Surrogate-model predictions

Crystal & Functional & Remark & Result \\
\hline
Ca (111)/PdSi (111) & surrogate r2SCAN+rVV10 & this method has passed no lab check, and failed one on pairs that react & work of separation (WoS) 2.4 J m-2 \\
Cr$_{2}$AlC (0001)/t-ZrO$_{2}$ (001) junction & surrogate r2SCAN+rVV10 & this method failed a lab check: work of separation & work of interfacial separation 2.3 J m-2 \\
P-6m2 WC(10-11) on R-3m KLaS2(0001) & surrogate r2SCAN+rVV10 & this method failed a lab check: work of separation & work of interfacial separation 0.3 J m-2 \\
Pt$_{2}$Si (112)/BaPdS$_{2}$ (110) junction & surrogate r2SCAN+rVV10 & this method failed a lab check: work of separation & work of interfacial separation 1.1 J m-2 \\
BaAg$_{2}$ (011)/InTe (100) junction & surrogate r2SCAN+rVV10 & - & work of interfacial separation 1 J m-2 \\
Ti$_{5}$Al$_{2}$C$_{3}$ (0001)/LaPt$_{2}$ (111) junction & surrogate r2SCAN+rVV10 & - & work of interfacial separation 3.6 J m-2 \\
Ge (111)/TiS$_{3}$ (001) junction & surrogate r2SCAN+rVV10 & - & work of interfacial separation 0.7 J m-2 \\
MgIn$_{2}$S$_{4}$ (100)/cubic ZnS (100) junction & surrogate r2SCAN+rVV10 & - & work of interfacial separation 1.8 J m-2 \\
CoSn (0001)/BeO (0001)A junction & surrogate r2SCAN+rVV10 & this method failed a lab check: work of separation & work of interfacial separation 2.5 J m-2 \\
FePt (001)/LaGa$_{2}$ (0001) junction & surrogate r2SCAN+rVV10 & - & work of interfacial separation 3.7 J m-2 \\
SrZnO$_{2}$ (100)/AgScSe$_{2}$ (0001) junction & surrogate r2SCAN+rVV10 & - & work of interfacial separation 1 J m-2 \\
CuPd (110)/CoSi$_{2}$ (110) & surrogate r2SCAN+rVV10 & this method has passed no lab check, and failed one on pairs that react & work of separation (WoS) 3.7 J m-2 \\
Rh (001)/CaSnO$_{3}$ (001) & surrogate r2SCAN+rVV10 & this method failed a lab check: a work of adhesion's change between two substrates & work of separation (WoS) 2.3 J m-2 \\
Ti$_{3}$SiC$_{2}$ (0001)/ZnSiN$_{2}$ (010) junction & surrogate r2SCAN+rVV10 & this method failed a lab check: work of separation & work of interfacial separation 3.8 J m-2 \\
PdTe (10$\bar{1}$0)/Hf (0001) junction & surrogate r2SCAN+rVV10 & - & work of interfacial separation 3.2 J m-2 \\
KMgH$_{3}$ (110)/LaGaO$_{3}$ (100) junction & surrogate r2SCAN+rVV10 & - & work of interfacial separation 2.2 J m-2 \\